Machine-learning estimates, not calculations

Task: estimate the surrogate HSE06 result for the Si_C-F_i pair in diamond.
Answer: binding energy (positive if they attract) (Si_C(0) + F_i(-1) + h⁺ → Si_C–F_i(0)) 0.55 eV

Q: What does estimated HSE06 give for a vacancy on the Hf sublattice directly beside substitutional P on the Hf site in HfO2 (Pca21) (remark: shallow levels aren't counted)?
A: The -1/-3 thermodynamic level (from VBM) is 1.74 eV.

Q: What does ML-estimated r2SCAN give for Pd_i(+2) in fluorite CaF2?
A: The rate-limiting migration barrier is 2.15 eV.

Q: What does ML-HSE06 give for a nearest-neighbor pair of titanium in place of one hafnium atom and a P_Zr substitution in HfZrO4 (Pc) (an ordered alloy) (remark: shallow levels aren't counted)?
A: The -2/-4 ionization level above the VBM is 5.06 eV.